Machine-learning estimates, not calculations

* P21/c PrCuS2(001) on I41/amd TbVO4(100): ML-r2SCAN+rVV10 work of separation 0.89 J/m²
* AlAs (111)A covered by ZnSe (111)A: ML-r2SCAN+rVV10 work of separation 1.05 J/m²
* NiAl (110) covered by Ni3Sn4 (001): ML-r2SCAN+rVV10 work of separation 2.2 J/m²
* P-31m PbSb2O6(10-11) on R-3m B6O(01-12): ML-r2SCAN+rVV10 work of separation 3.03 J/m²
* monoclinic Ga2O3 (100) covered by NaBr (110): ML-r2SCAN+rVV10 work of separation 0.42 J/m²
* P213 CoSi(111) on R-3m Ti8C5(0001): ML-r2SCAN+rVV10 work of separation 5.04 J/m²
* MgCN2 (01-12) covered by PaN (100): ML-r2SCAN+rVV10 (remark: this method failed a lab check: work of separation) work of separation 0.93 J/m²
* NaYS2 (0001) covered by Bi4O7 (010): ML-r2SCAN+rVV10 work of separation 1.45 J/m²
* Bi2O2Se (101) covered by Cu2CdSiS4 (010): ML-r2SCAN+rVV10 work of separation 0.41 J/m²
* Sr (111) on Ti-ended Ti2AlC (0001) (211 MAX type): ML-r2SCAN+rVV10 (remark: this method has passed no lab check, and failed one on pairs that react) work of separation 1.91 J/m²
* P63/mmc Mg(10-10) on Cmcm YSi(010): ML-r2SCAN+rVV10 work of separation 1.36 J/m²
* LiPb (11-20) covered by Zr3Te (110): ML-r2SCAN+rVV10 work of separation 2.23 J/m²